Estimated by a model fitted to DFT

| crystal | symmetry | system | theory | remark | result |
|---|---|---|---|---|---|
| zinc-blende SiGe | - | B substituting for Si adjacent to a N interstitial, chemically ordered alloy | ML-estimated HSE06 hybrid DFT | shallow levels aren't counted | (0/−) charge transition level above the VBM 0.67 eV |
| 4H-silicon carbide | - | migration of the Ta_C–V_C pair, 1+ charge state | ML-predicted r2SCAN meta-GGA | - | migration barrier 4.59 eV |
| Al2O3 | C2/m | Cd migration by the interstitial mechanism, θ-phase, charge 0 | ML-estimated r2SCAN meta-GGA | - | migration barrier 0.49 eV |
| HfZrO4 | Pc | N migration by the interstitial mechanism, ordered ferroelectric, charge +5 | ML-predicted r2SCAN meta-GGA | - | migration barrier 1.09 eV |